Estimates for ideal, clean interfaces

monoclinic Pt$_3$Si (10$\bar{1}$) deposited on cubic KH (110) by ML-r2SCAN+rVV10 (remark: this method failed a lab check: work of separation) => work of separation 1.66 J/m²
cubic HfW$_2$ (100) deposited on tetragonal BaSrTi$_2$O$_6$ (100) [perovskite (110)] by ML-r2SCAN+rVV10 (remark: this method failed a lab check: work of separation) => work of separation 2.42 J/m²
cubic MgIn$_2$S$_4$ (100) deposited on monoclinic ZnAs$_2$ (100) by ML-r2SCAN+rVV10 => work of separation 0.87 J/m²
hexagonal Ta$_2$AlC (0001) deposited on cubic PrPt$_2$ (111) by ML-r2SCAN+rVV10 => work of separation 3.96 J/m²
hexagonal ThNi$_2$ (10$\bar{1}$0) deposited on trigonal Sm$_2$O$_2$Se (01$\bar{1}$1) by ML-r2SCAN+rVV10 (remark: this method failed a lab check: work of separation) => work of separation 2.04 J/m²
Pm-3n Nb3Sn(111) on Pm-3m TiTc(110) by ML-r2SCAN+rVV10 => work of separation 4.11 J/m²
tetragonal HfGeO$_4$ (001) deposited on rhombohedral Tl$_2$O (0001) by ML-r2SCAN+rVV10 => work of separation 0.32 J/m²
P-6m2 WN(10-10) on P-3m1 Pr2O2Se(01-11) by ML-r2SCAN+rVV10 (remark: this method failed a lab check: work of separation) => work of separation 0.91 J/m²
rhombohedral Bi$_2$Te$_3$ (0001) deposited on cubic NaF (100) by ML-r2SCAN+rVV10 => work of separation 0.22 J/m²
cubic La (111) deposited on cubic Cr$_3$Si (100) by ML-r2SCAN+rVV10 => work of separation 3.26 J/m²
rhombohedral MgTiO$_3$ (0001) deposited on hexagonal AcCl$_3$ (10$\bar{1}$0) by ML-r2SCAN+rVV10 => work of separation 0.45 J/m²
cubic FeCo (110) deposited on cubic CoSi$_2$ (111) by ML-r2SCAN+rVV10 => work of separation 3.96 J/m²
cubic CsPbF$_3$ (100) deposited on tetragonal CdZnTe$_2$ (100) [zincblende (110)] by ML-r2SCAN+rVV10 => work of separation 0.25 J/m²
cubic TiRe (111) deposited on rhombohedral CdCl$_2$ (0001) by ML-r2SCAN+rVV10 (remark: this method failed a lab check: work of separation) => work of separation 0.57 J/m²
hexagonal Sr (10$\bar{1}$0) deposited on tetragonal Mo$_2$N (001) by ML-r2SCAN+rVV10 => work of separation 1.72 J/m²
hexagonal FeSn (10$\bar{1}$0) deposited on cubic Cu (100) by ML-r2SCAN+rVV10 => work of separation 2.36 J/m²
film of Ru (0001) on BeAl$_2$O$_4$ (101) (olivine type) by ML-r2SCAN+rVV10 (remark: this method failed a lab check: a work of adhesion's change between two substrates) => work of separation 1.48 J/m²
cubic Ag (110) deposited on cubic Sr$_3$BiN (110) by ML-r2SCAN+rVV10 (remark: this method failed a lab check: work of separation) => work of separation 1.29 J/m²
film of Mg (0001) on YB$_2$ (10$\bar{1}$1) (aluminium diboride type) by ML-r2SCAN+rVV10 (remark: this method has passed no lab check, and failed one on pairs that react) => work of separation 1.64 J/m²
cubic Mo$_3$Si (110) deposited on monoclinic ZnWO$_4$ (010) by ML-r2SCAN+rVV10 (remark: this method failed a lab check: work of separation) => work of separation 1.72 J/m²
Ir(001) on SiO2(001) (α-cristobalite structure) by ML-r2SCAN+rVV10 (remark: this method failed a lab check: a work of adhesion's change between two substrates) => work of separation 2.14 J/m²
hexagonal Zr (0001) deposited on hexagonal CrSb (10$\bar{1}$0) by ML-r2SCAN+rVV10 => work of separation 3.01 J/m²
monoclinic Sr$_2$Ru$_3$O$_{10}$ (10$\bar{1}$) deposited on tetragonal SmSF (001) by ML-r2SCAN+rVV10 (remark: this method failed a lab check: work of separation) => work of separation 1.08 J/m²
Na(110) on ZnTiO3(10−14) (ilmenite structure) by ML-r2SCAN+rVV10 (remark: this method failed a lab check: a work of adhesion's change between two substrates) => work of separation 1.15 J/m²
cubic LaMg$_3$ (111) deposited on tetragonal Na$_2$HgO$_2$ (110) by ML-r2SCAN+rVV10 (remark: this method failed a lab check: work of separation) => work of separation 2.57 J/m²
film of NiAl (110) on Al$_2$O$_3$ (0001) (corundum structure) by ML-r2SCAN+rVV10 (remark: this method failed a lab check: a work of adhesion's change between two substrates) => work of separation 1.34 J/m²
hexagonal Ti (10$\bar{1}$1) deposited on hexagonal BN (0001) by ML-r2SCAN+rVV10 (remark: this method failed a lab check: work of separation) => work of separation 1.02 J/m²
orthorhombic ZrGe (001) deposited on hexagonal Ti$_2$AlC (0001) by ML-r2SCAN+rVV10 => work of separation 3.64 J/m²
tetragonal Ni$_2$B (110) deposited on monoclinic CoGe (110) by ML-r2SCAN+rVV10 => work of separation 3.58 J/m²
P6/mmm YCo5(11-21) on R-3m KErTe2(10-14) by ML-r2SCAN+rVV10 (remark: this method failed a lab check: work of separation) => work of separation 1.71 J/m²
trigonal Ta$_2$C (0001) deposited on tetragonal Hf$_2$Si (101) by ML-r2SCAN+rVV10 => work of separation 4.28 J/m²
rhombohedral TlBiTe$_2$ (0001) deposited on tetragonal Th$_2$N$_2$Te (103) by ML-r2SCAN+rVV10 => work of separation 0.34 J/m²